Properties predicted by machine learning for known or invented materials

Formula & Functional & Interfacial energy σ [J/m²] \\
\hline
CuAl/6H-SiC(0001) & ML-DFT-r2SCAN & 1.99 \\
Cd/Ga2AsP(001) & ML-DFT-r2SCAN & 0.64 \\
RhPb2/In2AsP(110) & ML-DFT-r2SCAN & 0.50 \\
LaSe/4H-SiC(000-1) & ML-DFT-r2SCAN & 2.01 \\